C2H6AlBr3Se [Pbcm] | ML-r²SCAN+rVV10 shifted to the HSE06 gap | direct-transition absorption onset at α = 10 × 10⁴ cm⁻¹: 5.97 eV
K2CsRhCl6 [P-3m1] | ML-r²SCAN+rVV10 shifted to the HSE06 gap | direct-transition absorption onset at α = 10 × 10⁴ cm⁻¹: 4.57 eV
tetragonal LiCu₂AgP₂O₈ [I-4, tetragonal] | ML-r²SCAN shifted to the HSE06 gap | direct-transition absorption onset at α = 10 × 10⁴ cm⁻¹: 3.33 eV
C2H7AsO2 [C2/c] | ML-r²SCAN+rVV10 shifted to the HSE06 gap | direct-transition absorption onset at α = 10 × 10⁴ cm⁻¹: 7.41 eV
triclinic C₂₈H₂₀Cl₆CrN₄ [P-1, triclinic] | ML-r²SCAN+rVV10 shifted to the HSE06 gap | direct-transition absorption onset at α = 10 × 10⁴ cm⁻¹: 3.88 eV
monoclinic K₂CeO₃ [C2/m, monoclinic] | ML-r²SCAN shifted to the HSE06 gap | direct-transition absorption onset at α = 10 × 10⁴ cm⁻¹: 4.54 eV
rhombohedral cadmium(II) bromide [R-3m, rhombohedral] | ML-r²SCAN+U+rVV10 shifted to the HSE06 gap | direct-transition absorption onset at α = 10 × 10⁴ cm⁻¹: 5.01 eV
tetragonal Y₂Tl₂HgF₆ [I4₁/amd, tetragonal] | ML-r²SCAN shifted to the HSE06 gap | direct-transition absorption onset at α = 10 × 10⁴ cm⁻¹: 2.78 eV
triclinic C₁₆H₁₆Br₂Pt₄ [P-1, triclinic] | ML-r²SCAN+rVV10 shifted to the HSE06 gap | direct-transition absorption onset at α = 10 × 10⁴ cm⁻¹: 3.01 eV
orthorhombic RbLiHfS₃ [Cmcm, orthorhombic] | ML-r²SCAN+rVV10 shifted to the HSE06 gap | direct-transition absorption onset at α = 10 × 10⁴ cm⁻¹: 3.24 eV
monoclinic Zn₂Sn₃O₈ [C2/m, monoclinic] | ML-r²SCAN+U shifted to the HSE06 gap | direct-transition absorption onset at α = 10 × 10⁴ cm⁻¹: 4.66 eV
triclinic Na₃Pt₄O₄(PO₄)₃ [P1, triclinic] | ML-r²SCAN+U shifted to the HSE06 gap | direct-transition absorption onset at α = 10 × 10⁴ cm⁻¹: 2.86 eV